Estimated by a model fitted to DFT

formula, method, remark, work of separation [J/m²]
P-4m2 AlInAs2(100) [zincblende (110)] on I-42d AgInSe2(110), ML-predicted r²SCAN+rVV10, -, 1.38
rock-salt ThSe(100) covered by tetragonal Zr9S2(001), ML-predicted r²SCAN+rVV10, -, 1.86
tetragonal Mo3B2(201) covered by rock-salt GdSb(100), ML-predicted r²SCAN+rVV10, -, 2.6
monoclinic As2Te3(100) covered by hexagonal YCu5(10-10), ML-predicted r²SCAN+rVV10, this method failed a lab check: work of separation, 1.95
P63/mmc Tm(0001) on F-43m AlSb(110), ML-predicted r²SCAN+rVV10, this method failed a lab check: work of separation, 2.16
cubic K2Pt(110) covered by rutile RuO2(110), ML-predicted r²SCAN+rVV10, this method failed a lab check: work of separation, 1.27
TiSi2(001) [Fddd] covered by hexagonal Co(0001), ML-predicted r²SCAN+rVV10, -, 4.28
anti-PbCl2-type Cs2S(100) covered by cubic TiIr3(100), ML-predicted r²SCAN+rVV10, this method failed a lab check: work of separation, 0.67
Fm-3m Pt(111) on C2/m HgCdO2(010), ML-predicted r²SCAN+rVV10, this method failed a lab check: work of separation, 1.44
TaN(10-11) [P-62m] covered by cubic ZrB12(100), ML-predicted r²SCAN+rVV10, -, 3.41
Pm-3m TmMg(100) on P63/mmc Ti2AlC(0001), ML-predicted r²SCAN+rVV10, -, 2.97
fcc Ni(110) covered by body-centered tetragonal In(101), ML-predicted r²SCAN+rVV10, -, 3.08
rhombohedral CdCN2(11-20) covered by rock-salt ErAs(100), ML-predicted r²SCAN+rVV10, this method failed a lab check: work of separation, 0.9
tetragonal Ba4Sb2O(001) covered by B2 ErMg(100), ML-predicted r²SCAN+rVV10, this method failed a lab check: work of separation, 1.1
half-Heusler YNiSb(110) covered by fcc Cu(111), ML-predicted r²SCAN+rVV10, this method failed a lab check: work of separation, 2.34
orthorhombic Cd2GeAs4(100) covered by tetragonal Dy2O2Te(101), ML-predicted r²SCAN+rVV10, -, 0.7
Fm-3m LuS(100) on Fm-3m Pb(100), ML-predicted r²SCAN+rVV10, -, 0.94
Pmmn RuB2(110) on Fm-3m Co2MnGa(110), ML-predicted r²SCAN+rVV10, -, 4.39
cubic YH2(110) covered by orthorhombic BaAg2(112), ML-predicted r²SCAN+rVV10, -, 1.32
orthorhombic ZrSi(001) covered by hexagonal Zr(10-11), ML-predicted r²SCAN+rVV10, -, 3.28
P63/mmc ZrNi3(10-10) on R-3m RbPrSe2(10-11), ML-predicted r²SCAN+rVV10, this method failed a lab check: work of separation, 1.14
tetragonal MoO2(101) covered by tetragonal TiSb2(110), ML-predicted r²SCAN+rVV10, -, 2.07
hexagonal LaCu2(10-10) covered by cubic PtSn2(110), ML-predicted r²SCAN+rVV10, -, 2.14
tetragonal Ta2B(001) covered by rock-salt NdS(100), ML-predicted r²SCAN+rVV10, -, 2.41
Al3Sc(111) in contact with NiSi2(111), ML-predicted r²SCAN+rVV10, "this method has passed no lab check, and failed one on pairs that react", 2.16
tetragonal Ba2ZrO4(001) covered by tetragonal GeO2(110), ML-predicted r²SCAN+rVV10, -, 0.92
Pm-3m ScPt(110) on P41212 MgAs4(100), ML-predicted r²SCAN+rVV10, this method failed a lab check: work of separation, 1.51
tetragonal CuAl2(101) covered by tetragonal TiAl(001), ML-predicted r²SCAN+rVV10, -, 3.78
tetragonal MoO2(001) covered by bcc Cr(111), ML-predicted r²SCAN+rVV10, -, 3.26
I-42d ZnSnP2(100) on Ia-3 Pr2O3(100), ML-predicted r²SCAN+rVV10, -, 1.17
trigonal MgBr2(0001) covered by cubic K2SiF6(111), ML-predicted r²SCAN+rVV10, -, 0.18
I-42m V3S(101) on P63/mmc Ru(0001), ML-predicted r²SCAN+rVV10, -, 4.44